Estimates for ideal, clean interfaces

With ML-r²SCAN+rVV10, we obtain for Co2Si (100) [Pnma] on a ThN (100) [Fm-3m] substrate a separation work of 3.91 J/m^2.
Calculations on Pd (100) [Fm-3m] on a BaNb4O6 (001) [P4/mmm] substrate with ML-r²SCAN+rVV10 yield a separation work of 1.97 J/m^2.
Calculations on V3Ge (111) [Pm-3n] on a TmIn3 (111) [Pm-3m] substrate with ML-r²SCAN+rVV10 yield a separation work of 3.07 J/m^2.
With ML-r²SCAN+rVV10, we obtain for P63/mmc Ti3SiC2(0001) on Fm-3m InTe(100) a separation work of 2.95 J/m^2.